Estimates, from a fitted model

Columns: ML-estimated linear coefficient of thermal expansion [10⁻⁶/K]; ML-estimated Debye temperature [K]; ML-estimated bulk modulus B [GPa]; ML-estimated coefficient of thermal conductivity [W/mK]
TaCl3O: 23.0 177 19.6 1.06
Ta6Mo2O21: 0.9 398 130 2.73
Zr0.74Zn0.26O2: 8.2 512 185 3.01
MoPtO4: 7.4 327 121 7.4
CrSbHCl7: 26.4 182 14.1 0.80
Os2Pd6SO6: 7.3 281 186 7.1
TbVTe4: 13.6 172 37.2 2.46
In2ScFeO6: 8.5 497 191 6.8
Ba2Pt3O8: 8.7 274 109 5.7
Ba2Cr2O5: 10.5 386 113 2.70
Sc0.06Y2.94GaO6: 10.2 490 152 4.08
CrPd2: 12.6 334 166 32.7
Ta6Ge2B: 7.4 361 232 17.8
Nb1.8Ta0.2O5: 2.1 443 143 2.08
BaCr2(SiO4)2: 7.7 501 95 3.07
Ni0.4Ru0.6Pt2: 9.8 293 266 31.3